Estimated by a model fitted to DFT

{"formula": "ScPt3(100) on Rh(111)", "xc": "surrogate r²SCAN+rVV10", "work of separation (WoS) [J/m²]": 4.45}
{"formula": "Ni(111)/N-terminated Ti3AlN(111) interface", "xc": "surrogate r²SCAN+rVV10", "remark": "this method has passed no lab check, and failed one on pairs that react", "interfacial cleavage energy [J/m²]": 3.83}
{"formula": "Fm-3m CeO2(110) on Pnma YScO3(100)", "xc": "surrogate r²SCAN+rVV10", "work of separation (WoS) [J/m²]": 1.56}
{"formula": "Pd(111) on RbHoS2(10-11)", "xc": "surrogate r²SCAN+rVV10", "remark": "this method failed a lab check: work of separation", "work of separation (WoS) [J/m²]": 1.2}
{"formula": "Pm-3m CoGa(110) on P63/mmc Cd(10-11)", "xc": "surrogate r²SCAN+rVV10", "work of separation (WoS) [J/m²]": 2.06}
{"formula": "cubic ZrO2(110) on LiZnP(110)", "xc": "surrogate r²SCAN+rVV10", "work of separation (WoS) [J/m²]": 1.11}
{"formula": "YRh2(111) on Mg4Nb2O9(0001)", "xc": "surrogate r²SCAN+rVV10", "remark": "this method failed a lab check: work of separation", "work of separation (WoS) [J/m²]": 2.49}
{"formula": "Ti9Se2(010) on TiGa3(001)", "xc": "surrogate r²SCAN+rVV10", "work of separation (WoS) [J/m²]": 2.44}
{"formula": "Hf(0001) on TiSi2(010) (Fddd)", "xc": "surrogate r²SCAN+rVV10", "work of separation (WoS) [J/m²]": 3.74}
{"formula": "Ti3SiC2(10-12) on Pt(100)", "xc": "surrogate r²SCAN+rVV10", "work of separation (WoS) [J/m²]": 4.78}
{"formula": "P21212 Pd7Se4(010) on Cmcm TiSi2(001)", "xc": "surrogate r²SCAN+rVV10", "work of separation (WoS) [J/m²]": 2.78}
{"formula": "LaGa2(10-12) on TaBO4(110)", "xc": "surrogate r²SCAN+rVV10", "remark": "this method failed a lab check: work of separation", "work of separation (WoS) [J/m²]": 1.59}
{"formula": "Pm-3m LaB6(111) on P-3m1 Ge2Sb2Te5(0001)", "xc": "surrogate r²SCAN+rVV10", "remark": "this method failed a lab check: work of separation", "work of separation (WoS) [J/m²]": 0.45}
{"formula": "Tl(0001) on Si3N4(0001) (β-silicon nitride structure)", "xc": "surrogate r²SCAN+rVV10", "remark": "this method failed its lab check", "interfacial cleavage energy [J/m²]": 0.75}
{"formula": "Ta(110)/SnO2(100) interface", "xc": "surrogate r²SCAN+rVV10", "remark": "this method failed a lab check: a work of adhesion's change between two substrates", "interfacial cleavage energy [J/m²]": 4.62}
{"formula": "LaBr3(10-10) on VS4(11-1)", "xc": "surrogate r²SCAN+rVV10", "work of separation (WoS) [J/m²]": 0.31}
{"formula": "Fd-3m Bi2Ir2O7(111) on Fm-3m HfO2(111)", "xc": "surrogate r²SCAN+rVV10", "remark": "this method failed a lab check: work of separation", "work of separation (WoS) [J/m²]": 2.39}
{"formula": "Sc2C(01-11) on TiSb2(101)", "xc": "surrogate r²SCAN+rVV10", "work of separation (WoS) [J/m²]": 1.94}
{"formula": "In(101) on KErS2(10-14)", "xc": "surrogate r²SCAN+rVV10", "remark": "this method failed a lab check: work of separation", "work of separation (WoS) [J/m²]": 0.6}
{"formula": "YAg(110) on Ge(110)", "xc": "surrogate r²SCAN+rVV10", "remark": "this method failed a lab check: work of separation", "work of separation (WoS) [J/m²]": 2.42}
{"formula": "TaAs2(20-1) on V3B4(001)", "xc": "surrogate r²SCAN+rVV10", "work of separation (WoS) [J/m²]": 3.49}
{"formula": "Rh(001)/HfC(001) interface", "xc": "surrogate r²SCAN+rVV10", "remark": "this method has passed no lab check, and failed one on pairs that react", "interfacial cleavage energy [J/m²]": 3.87}
{"formula": "F-43m ZnS(110) on Ia-3 Lu2O3(110)", "xc": "surrogate r²SCAN+rVV10", "work of separation (WoS) [J/m²]": 1.39}
{"formula": "Cu(111) on YVO4(110) (zircon structure)", "xc": "surrogate r²SCAN+rVV10", "remark": "this method failed a lab check: a work of adhesion's change between two substrates", "interfacial cleavage energy [J/m²]": 0.71}